La3CoZnS7 (space group P63, no. 173) by ML-r2SCAN -> electron density of states mass 7.0 m_e
CsZnCuF5 (space group P-1) by ML-r2SCAN -> electron density of states mass 15.5 m_e
Co2TaMoO6 (space group C2/m, no. 12) by ML-r²SCAN+U -> electron density of states mass 3.4 m_e
LaGaTeO6 (space group P-31c, no. 163) by ML-r2SCAN -> electron density of states mass 0.58 m_e
KNa15Mn2Te9Se (space group Cm, no. 8) by ML-r²SCAN+rVV10 -> electron density of states mass 0.32 m_e
La3BiMn8O20 (space group Pm, no. 6) by ML-r²SCAN+U -> electron density of states mass 6.6 m_e
Y2Ni2O5 (space group P4/mmm, no. 123) by ML-r²SCAN+U -> electron density of states mass 0.88 m_e
Sr8Sb5Cl (space group I-4, no. 82) by ML-r²SCAN+rVV10 -> electron density of states mass 0.92 m_e
K2SnW3O12 (space group C2, no. 5) by ML-r2SCAN -> electron density of states mass 6.7 m_e
Rb2SnBr2F4 (space group P3, no. 143) by ML-r²SCAN+rVV10 -> electron density of states mass 0.63 m_e
Fr4OsO4 (space group I4/m, no. 87) by ML-r²SCAN+rVV10 -> electron density of states mass 11.0 m_e
K2SnGeBr6 (space group R3) by ML-r²SCAN+rVV10 -> electron density of states mass 1.53 m_e